These calculated values have been blurred a little, so none is exact.

Turning to a Ga vacancy (V$_{\mathrm{Ga}}$) in InGaZnO$_{4}$ (P2/m, chemically ordered alloy) (remark: the host may rearrange around v_Ga(0); v_Ga can rearrange into a lower defect), the approximate r²SCAN transition level (0/-3) above E$_{v}$ amounts to 1.16 eV.
For Mg at the Al position paired with Be at the Al position (Mg$_{\mathrm{Al}}$–Be$_{\mathrm{Al}}$) in AlN, the donor level (+1/0) above E$_{v}$ at the approximate HSE06 level of theory is about 0.1 eV.
Approximate r²SCAN | Nb on Zr's site next to a vacancy of Zr in monoclinic ZrO2 (P21/c) (remark: the host may rearrange around Nb_Zr–v_Zr(0)) | transition level (0/-3) above E$_{v}$ | about 1.25 eV
As for Ca at the Al position paired with C at the N position (Ca$_{\mathrm{Al}}$–C$_{\mathrm{N}}$) in AlN, the acceptor level (0/-1) above E$_{v}$ with approximate PBE0 comes out at 1.6 eV.
Density functional theory with approximate PBE0 puts the triple donor level (+3/+2) above E$_{v}$ for Nb on Hf's site next to a vacancy of O in monoclinic HfO2 (P21/c) at about 3.37 eV.
Going by approximate r²SCAN, the donor level (+1/0) above E$_{v}$ for a Sc vacancy paired with Mg at the Sc position (V$_{\mathrm{Sc}}$–Mg$_{\mathrm{Sc}}$) in cubic Sc$_{2}$O$_{3}$ (Ia$\bar{3}$) (remark: Mg_Sc–v_Sc(+1) can rearrange into a lower defect; the host may rearrange around Mg_Sc–v_Sc(+1)) should be 0.67 eV.
Property: double donor level (+2/+1) above E$_{v}$; system: H in an interstitial position paired with a La vacancy (H$_{\mathrm{i}}$–V$_{\mathrm{La}}$) in rhombohedral LaAlO$_{3}$ (remark: the host may rearrange around v_La–H_i(+2); a lower state of v_La–H_i(+2) may be missing; the host may rearrange around v_La–H_i(+1)); approximate HSE06 value: 0.7 eV.
This section concerns Na in an interstitial position paired with Ga at the Si position (Na$_{\mathrm{i}}$–Ga$_{\mathrm{Si}}$) in quartz (SiO$_{2}$) (P3$_{2}$21) (remark: the host may rearrange around Ga_Si–Na_i(-2); Ga_Si–Na_i(-2) may not be converged; some electrons of Ga_Si–Na_i(-2) may be the host's own), whose transition level (0/-2) above E$_{v}$ in approximate r²SCAN is 6.5 eV.
In this work, the transition level (0/-2) above E$_{v}$ for F in an interstitial position paired with La at the Hf position (F$_{\mathrm{i}}$–La$_{\mathrm{Hf}}$) in baddeleyite-type HfO$_{2}$ (remark: the host may rearrange around La_Hf–F_i(0)) at the approximate r²SCAN level is 0.9 eV.
Based on approximate PBE0, the donor level (+1/0) above E$_{v}$ for Zn on Al's site next to a vacancy of Al in alpha-Al2O3 (R-3c) (remark: Zn_Al–v_Al(+1) can rearrange into a lower defect; Zn_Al–v_Al(0) can rearrange into a lower defect; Zn_Al–v_Al can rearrange into a lower defect) is estimated at about 1.3 eV.
Estimated transition level (0/-2) above E$_{v}$ for F in an interstitial position paired with Al at the Hf position (F$_{\mathrm{i}}$–Al$_{\mathrm{Hf}}$) in monoclinic HfO$_{2}$ (P2$_{1}$/c) (remark: Al_Hf–F_i(0) can rearrange into a lower defect; Al_Hf–F_i can rearrange into a lower defect) (approximate r²SCAN): 1.29 eV.
Approximate r²SCAN puts the double acceptor level (-1/-2) above E$_{v}$ for Al at the Ge position paired with Al at the Ge position (Al$_{\mathrm{Ge}}$–Al$_{\mathrm{Ge}}$) in alpha-quartz GeO$_{2}$ (P3$_{1}$21) at 2.0 eV.
